Surrogate-model predictions

compound  symmetry  functional  remark  result
PtSnO4(CO2)  I4/m  ML-r2SCAN  -  total (electronic + ionic) dielectric constant 8
monoclinic Se$_4$H$_{16}$I$_4$N$_2$O$_2$Sn  P2$_1$/c  ML-r²SCAN+rVV10  -  m$_e$* 0.5 m0
LaSb(100) on InSe(0001) (P6$_3$/mmc)  -  ML-r²SCAN+rVV10 with HSE06 band edges  this method failed a lab check  electron injection barrier -0.3 eV
glassy Zn$_{0.83}$Mg$_{0.17}$O  -  ML-r²SCAN+rVV10  a learned potential made the glass  elastic modulus 91 GPa
tetragonal TaW$_2$  P4/ncc  ML-r2SCAN  -  plasma energy 6.1 eV
amorphous Zn69Si16Al10Ga5 oxide  -  ML-r2SCAN  a learned potential made the glass  static dielectric constant ε$_0$ 10
tetragonal HfO$_2$(001)/Ba$_3$SiO$_5$(001) heterointerface  -  ML-r²SCAN+rVV10 with HSE06 band edges  -  valence-band offset (HfO$_2$ minus Ba$_3$SiO$_5$) -2.7 eV
Hf$_3$Ge$_2$(111) deposited on Ca$_2$AsI(0001), lattice match 3  -  ML-r²SCAN+rVV10  this method failed a lab check  work of separation (WoS) 0.7 J/m^2